All results below come from a machine-learned surrogate that estimates what the named method would give; none is a calculation or measurement. Some random noise has been added.

Modelling Au occupying one Ga site paired with a single C atom replacing Ga at nearest-neighbour distance in wurtzite GaN with estimated HSE06, one finds that the pairing energy (isolated neutral defects minus neutral pair, positive if bound) is 3.02 eV.
Modelling one Co atom in place of a host C atom in the first coordination shell of vanadium at a site normally held by C in diamond with estimated HSE06, one finds that the neutral-pair binding energy is 4.39 eV.
The value we adopt for the estimated HSE06 binding energy of the nearest-neighbour configuration of a single C atom replacing O and As substituting for O in polar orthorhombic HfO2 (remark: all defects neutral) is about 2.5 eV.
[estimated HSE06] The defect-pair binding energy for O substituting for C and Au on the Si sublattice side by side in SiC (P63mc) (remark: all defects neutral) is 4.3 eV.
With the estimated HSE06 functional, the pairwise binding energy for an interstitial H atom and Ag at an interstitial site in adjacent positions in the HfZrO4 lattice (remark: all defects neutral) works out to 1.2 eV.
Going by estimated HSE06, the pair stabilization energy (energy saved by combining two neutral defects into a neutral complex) for the Si_S substitutional defect directly beside H occupying one S site in monolayer MoS2 should be 1.06 eV.
Applied to AlAs (F-43m) containing interstitial S and one Ti atom in an interstitial position as nearest neighbours, estimated HSE06 gives the association energy (energy released on pairing, with all species neutral) as 1.92 eV.
With estimated HSE06, the pair dissociation energy (energy needed to split the neutral pair into isolated neutral defects) for the nearest-neighbour configuration of the Sb-on-F substitution and Si on the F sublattice in fluorite CaF2 is 1.7 eV.
For rutile GeO2 containing an extra N atom between lattice sites and Sn at a site normally held by Ge as nearest neighbours (remark: all defects neutral), the estimated HSE06 binding energy is 0.3 eV.
What does estimated HSE06 give for the complex binding energy (sum of the two neutral formation energies minus that of the neutral pair) of the 1NN complex of the Li interstitial with one Bi atom in place of a host Ge atom in GeO2 (P3121)? 1.5 eV.
Here the neutral-pair binding energy (positive when the pair is more stable than its separate neutral parts) for a pair of adjacent defects in α-Al2O3 comprising interstitial F and the Ta_Al substitutional defect is given by estimated HSE06 as about 7.5 eV.
In this work, the neutral-state binding energy for monolayer MoSe2 containing an adsorbed O atom and Si on the Mo sublattice as nearest neighbours at the estimated HSE06 level is 1.6 eV.
The binding energy that estimated HSE06 assigns to Cl on the As sublattice immediately neighbouring an extra Pt atom between lattice sites in GaAs (remark: all defects neutral) is 1.25 eV.
With exchange and correlation described by estimated HSE06, the neutral-pair binding energy (positive when the pair is more stable than its separate neutral parts) for a defect pair in bulk 2H-WSe2 with an extra Cl atom between lattice sites next to As at a site normally held by Se is 1.10 eV.
We report the estimated HSE06 neutral-pair binding energy for a single C interstitial in the first coordination shell of O substituting for As in zinc-blende BAs as about 3.7 eV.
Applied to HfSiO4 with interstitial Pt sitting right next to the Ru-on-Hf substitution, estimated HSE06 gives the pair binding energy (neutral charge states, negative if unbound) as 6.4 eV.
In the case of one Nb atom in an interstitial position immediately neighbouring Si substituting for O in Sc2O3 (Ia-3), the binding energy (neutral pair relative to its separate neutral parts, positive if bound) from estimated HSE06 is 4.0 eV.
